Estimated by a model fitted to DFT

{"compound": "R3c LiTaO3(11-20) on Fd-3m Si(111)", "method": "ML-predicted r2SCAN+rVV10", "work of separation [J/m²]": 1.76}
{"compound": "I4/mmm Pa(101) on R-3m RbDyS2(0001)", "method": "ML-predicted r2SCAN+rVV10", "remark": "this method failed a lab check: work of separation", "work of separation [J/m²]": 0.52}
{"compound": "tetragonal Ga2AsP (100) [zincblende (110)] grown on orthorhombic NdGaO3 (100)", "method": "ML-predicted r2SCAN+rVV10", "work of separation [J/m²]": 1.51}
{"compound": "Fm-3m Ir(111) on Pbcn V2C(110)", "method": "ML-predicted r2SCAN+rVV10", "work of separation [J/m²]": 6.02}
{"compound": "rock-salt TbN (100) grown on tetragonal AgYTe2 (001)", "method": "ML-predicted r2SCAN+rVV10", "work of separation [J/m²]": 0.73}
{"compound": "tetragonal FePd (001) grown on rock-salt MgO (100)", "method": "ML-predicted r2SCAN+rVV10", "remark": "this method failed a lab check: work of separation", "work of separation [J/m²]": 1.57}
{"compound": "fcc Th (100) grown on B2 TbMg (100)", "method": "ML-predicted r2SCAN+rVV10", "work of separation [J/m²]": 2.04}
{"compound": "Im-3m W(100) on Fd-3m YIr2(111)", "method": "ML-predicted r2SCAN+rVV10", "work of separation [J/m²]": 4.61}
{"compound": "Fddd TiGe2(111) on P4/nmm PbClF(001)", "method": "ML-predicted r2SCAN+rVV10", "remark": "this method failed a lab check: work of separation", "work of separation [J/m²]": 0.32}
{"compound": "P-31m Ta2N(10-10) on Pnma Sr3SiO(010)", "method": "ML-predicted r2SCAN+rVV10", "remark": "this method failed a lab check: work of separation", "work of separation [J/m²]": 2}
{"compound": "tetragonal TiSb2 (112) grown on cubic LiBr (110)", "method": "ML-predicted r2SCAN+rVV10", "remark": "this method failed a lab check: work of separation", "work of separation [J/m²]": 0.53}
{"compound": "Cc BiScO3(010) on P21/c Ca3WO6(10-1)", "method": "ML-predicted r2SCAN+rVV10", "work of separation [J/m²]": 1.97}
{"compound": "CsCl-type TbZn (111) grown on fcc Cu (100)", "method": "ML-predicted r2SCAN+rVV10", "work of separation [J/m²]": 2.73}
{"compound": "Sb (0001) on top of scheelite-structured CaMoO4 (001)", "method": "ML-predicted r2SCAN+rVV10", "remark": "this method failed a lab check: a work of adhesion's change between two substrates", "work of separation [J/m²]": 0.26}
{"compound": "P63/mmc Re(0001) on I4/mcm V5Si3(100)", "method": "ML-predicted r2SCAN+rVV10", "work of separation [J/m²]": 5.1}
{"compound": "hexagonal NbN (10-10) grown on vacancy-ordered double perovskite Cs2ZrCl6 (100)", "method": "ML-predicted r2SCAN+rVV10", "remark": "this method failed a lab check: work of separation", "work of separation [J/m²]": 0.22}
{"compound": "rutile CoF2 (100) grown on PbFCl-type BaHCl (001)", "method": "ML-predicted r2SCAN+rVV10", "work of separation [J/m²]": 0.42}
{"compound": "trigonal PtSe2 (0001) grown on cubic FeNi3 (111)", "method": "ML-predicted r2SCAN+rVV10", "work of separation [J/m²]": 1.84}
{"compound": "tetragonal HfH2 (112) grown on C15 MgCu2 (100)", "method": "ML-predicted r2SCAN+rVV10", "work of separation [J/m²]": 2.57}
{"compound": "cubic YZn (100) grown on trigonal La2O2S (01-11)", "method": "ML-predicted r2SCAN+rVV10", "remark": "this method failed a lab check: work of separation", "work of separation [J/m²]": 1.27}
{"compound": "I41/amd Sn(101) on P-3m1 AgScSe2(10-10)", "method": "ML-predicted r2SCAN+rVV10", "remark": "this method failed a lab check: work of separation", "work of separation [J/m²]": 0.77}
{"compound": "hexagonal ZrNi3 (0001) grown on InSe (0001) (P6_3/mmc)", "method": "ML-predicted r2SCAN+rVV10", "remark": "this method failed a lab check: work of separation", "work of separation [J/m²]": 1.32}
{"compound": "Immm K2PtS2(011) on I4/mmm Th2N2Te(101)", "method": "ML-predicted r2SCAN+rVV10", "work of separation [J/m²]": 0.59}
{"compound": "bcc W (110) grown on rhombohedral Bi (01-15)", "method": "ML-predicted r2SCAN+rVV10", "work of separation [J/m²]": 2.35}